Machine-learning estimates, not calculations

a cubic Au (100)/hexagonal PtSn (10-10) junction was studied in estimated r²SCAN+rVV10, where its work of separation equals 1.94 J/m2.
Pm-3m ScPd3(110) on Fm-3m ThO2(110) was studied in estimated r²SCAN+rVV10 (remark: this method failed a lab check: work of separation), where its work of separation equals 2.14 J/m2.
a monoclinic MoO2 (100)/orthorhombic SrCaGe (001) junction was studied in estimated r²SCAN+rVV10 (remark: this method failed a lab check: work of separation), where its work of separation equals 1.23 J/m2.
V (110) on a MoO2 (010) substrate was studied in estimated r²SCAN+rVV10 (remark: this method has passed no lab check, and failed one on pairs that react), where its work of separation equals 4.65 J/m2.
a cubic V3Sn (100)/cubic YAg (110) junction was studied in estimated r²SCAN+rVV10, where its work of separation equals 2.58 J/m2.
Within estimated r²SCAN+rVV10, a tetragonal ZrSiSe (001)/cubic ErAs (100) junction is found to have a work of separation of 0.57 J/m2.
a cubic Pt (111)/rhombohedral Ti2O3 (0001) junction was studied in estimated r²SCAN+rVV10, where its work of separation equals 3.31 J/m2.
Within estimated r²SCAN+rVV10, Os (0001) on a La-terminated La2SiO5 (010) substrate (remark: this method failed a lab check: a work of adhesion's change between two substrates) is found to have a work of separation of 1.1 J/m2.